Properties predicted by machine learning for possibly hypothetical materials.

gallium silver tin fluoride GaAg2Sn3F12 (Pnma, No. 62) by ML-r2SCAN + spin-orbit coupling -> spin splitting of the valence band 0.00 meV
silver cadmium tin sulfide Ag2CdSnS4 (Pna2_1, No. 33), (1 1 0) facet, from the bulk band edges by ML-HSE -> EA 4.91 eV
BaPbSiS4 (P21/m) by ML-r2SCAN+rVV10 -> VB1–VB2 splitting 0.009 eV
intermetallic PdCo2Zn4 (I4/mmm, No. 139) by ML-r²SCAN -> volume-normalised absorption cross-section of a small spherical particle in water over 400–700 nm 18.3 μm²/μm³